Estimates for ideal, clean interfaces

InSb(111)A [F4̄3m] on a PtS₂(0001) [P3̄m1] substrate was studied in surrogate r2SCAN+rVV10, where its work of separation equals 0.39 J/m².
P63/mmc Mg(10-10) on Fd-3m TiW(111) [bcc (111)] was studied in surrogate r2SCAN+rVV10, where its work of separation equals 2.67 J/m².
Within surrogate r2SCAN+rVV10, Pm-3n Nb3Ge(111) on P63/mmc Mg(10-10) is found to have a work of separation of 2.19 J/m².
P4/nmm TaMoN(001) on Pm-3m TiTc(111) was studied in surrogate r2SCAN+rVV10, where its work of separation equals 3.09 J/m².
Mo₃Ga(110) [Pm3̄n] on a SiO₂(101̄1) [P3₂21] substrate was studied in surrogate r2SCAN+rVV10 (remark: this method failed a lab check: work of separation), where its work of separation equals 3.14 J/m².
Within surrogate r2SCAN+rVV10, BaF₂(111) [Fm3̄m] on a CaZnF₄(001) [I4₁/a] substrate is found to have a work of separation of 0.75 J/m².
Within surrogate r2SCAN+rVV10, TlI(111) [Cmcm] on a TmN(100) [Fm3̄m] substrate is found to have a work of separation of 0.49 J/m².
BaTiO₃(110) [P4mm] on a Si₃N₄(101̄0) [P31c] substrate was studied in surrogate r2SCAN+rVV10, where its work of separation equals 2.76 J/m².
Ni₃S₂(101̄1) [R32] on an Al₄C₃(0001) [R3̄m] substrate was studied in surrogate r2SCAN+rVV10 (remark: this method failed a lab check: work of separation), where its work of separation equals 1.06 J/m².
TbHg(100) [Pm3̄m] on a Cd(101̄0) [P6₃/mmc] substrate was studied in surrogate r2SCAN+rVV10, where its work of separation equals 2 J/m².
Within surrogate r2SCAN+rVV10, P4/mmm MnPt(001) on Fd-3m Pd13Te3(100) is found to have a work of separation of 3.47 J/m².
Within surrogate r2SCAN+rVV10, Ti₅Se₄(100) [I4/m] on a ZrRh₃(110) [Pm3̄m] substrate is found to have a work of separation of 2.59 J/m².
Within surrogate r2SCAN+rVV10, ZrNi₃(101̄0) [P6₃/mmc] on a Cu(111) [Fm3̄m] substrate is found to have a work of separation of 4 J/m².
the SrMoO₄(001)/Sr(001) interface was studied in surrogate r2SCAN+rVV10 (remark: this method failed a lab check: a work of adhesion's change between two substrates), where its work of separation equals 0.81 J/m².
Within surrogate r2SCAN+rVV10, Cmcm CaAg(010) on F-43m GaN(110) (remark: this method failed a lab check: work of separation) is found to have a work of separation of 2.03 J/m².
Within surrogate r2SCAN+rVV10, La₂TiO₅(001) [Pnma] on an InGaSb₂(100) [P4̄m2] [zincblende (110)] substrate is found to have a work of separation of 0.68 J/m².
ZrMo₂O₈(001) [C2/c] on a CuAlSe₂(110) [I4̄2d] substrate was studied in surrogate r2SCAN+rVV10, where its work of separation equals 0.75 J/m².
Within surrogate r2SCAN+rVV10, NiS(112̄0) [R3m] on a Pt₃Si(111̄) [C2/m] substrate is found to have a work of separation of 1.79 J/m².
TaP(101) [I4₁md] on a PtSe₂(0001) [P3̄m1] substrate was studied in surrogate r2SCAN+rVV10, where its work of separation equals 1.07 J/m².
P63/mmc Cd(0001) on I41md NbP(001) was studied in surrogate r2SCAN+rVV10, where its work of separation equals 2.58 J/m².
the SnO(001)/Mo(110) interface was studied in surrogate r2SCAN+rVV10 (remark: this method failed a lab check: a work of adhesion's change between two substrates), where its work of separation equals 1.73 J/m².
LaCu₂(0001) [P6/mmm] on a BaSe₃(101) [P4̄2₁m] substrate was studied in surrogate r2SCAN+rVV10 (remark: this method failed a lab check: work of separation), where its work of separation equals 3.32 J/m².
Within surrogate r2SCAN+rVV10, HfRu(111) [Pm3̄m] on a Cu₂SnS₃(010) [Cc] substrate (remark: this method failed a lab check: work of separation) is found to have a work of separation of 3.17 J/m².
ScAl₃(110) [Pm3̄m] on a Cu₂GeTe₃(010) [Imm2] substrate was studied in surrogate r2SCAN+rVV10, where its work of separation equals 1.59 J/m².